Calculated results with some random noise added

approximate HSE06 run on wurtzite gallium mononitride (P6_3mc, no. 186), scandium atom occupying a gallium lattice site complexed with a calcium atom occupying a gallium lattice site finished: E_bind (positive = bound) for Fermi energy at the conduction band edge = 0.2 eV
approximate HSE06 run on wurtzite aluminium nitride, germanium atom occupying an aluminum lattice site complexed with a carbon atom occupying a nitrogen lattice site finished: E_bind (positive = bound) for neutral pair from neutral constituents = 5.06 eV
approximate HSE06 run on α-Al2O3 (R-3c), C on Al's site next to Zn on Al's site (remark: C_Al–Zn_Al(-6) has rearranged away from the named sites; the host may rearrange around C_Al–Zn_Al(-6); C_Al–Zn_Al(-6) may not be converged; the host may rearrange around C_Al(-3)) finished: E_bind (positive = bound) for C_Al′′′ + Zn_Al′ + 2 e⁻ ⇌ (C_Al–Zn_Al)′′′′′′ = 2.86 eV
approximate HSE06 run on beta-gallium sesquioxide (C2/m, no. 12), tin atom occupying a gallium lattice site complexed with a beryllium atom occupying a gallium lattice site finished: E_bind (positive = bound) for Fermi energy at mid-gap = 0.73 eV